Please note that all values here are machine-learned estimates of the indicated method's results, not actual calculations or measurements. Some random noise has been added.

Evaluating the dopant segregation energy (best interface site relative to the semiconductor interior, negative if the interface is preferred) for a single C interstitial at the interface of Si(001) with an overlayer of LaCu2 (remark: an idealized interface) with ML-estimated r2SCAN gives about -3.8 eV.
Question: For interstitial Mn at the interface of Si(001) with an overlayer of TiIr (remark: an idealized interface), what is the interfacial segregation energy in ML-estimated r2SCAN? Answer: -2.3 eV.
Note on a single Zr interstitial at the buried interface of Pd2Ge-covered Si(111) (remark: an idealized interface): solute segregation energy (energy with the dopant at its preferred interface site less that with it in the semiconductor) with ML-estimated r2SCAN is -1.7 eV.
In the ML-estimated r2SCAN description of the Sn-on-Si substitution at the plane of contact between Ag (fcc) and SiGe(001) (remark: an idealized interface), the interface segregation energy (referenced to the dopant inside the semiconductor, negative if the best interface site attracts it) is -0.4 eV.
Question: For As occupying one Ge site at the buried interface of LaSi2-covered Ge(001) (remark: an idealized interface), what is the dopant segregation energy (best interface site relative to the semiconductor interior, negative if the interface is preferred) in ML-estimated r2SCAN? Answer: -1.4 eV.
Within the ML-estimated r2SCAN approximation, the minimum segregation energy (interface minus semiconductor interior, at the most favourable site) for the Mn_i defect at the boundary between SiGe(110) and a film of Pt2Si (remark: an idealized interface) takes the value -2.43 eV.
If ML-estimated r2SCAN is used for S at a site normally held by Si at the interface of C49-TiSi2 (C49) on SiGe(001) (remark: an idealized interface), the resulting bulk-to-interface transfer energy (dopant energy at the best interface site minus that in the semiconductor) is -3.7 eV.
The short answer is that the ML-estimated r2SCAN best-site segregation energy for an extra Sc atom between lattice sites at the Ag/SiGe(001) interface (remark: an idealized interface) is -2.8 eV.
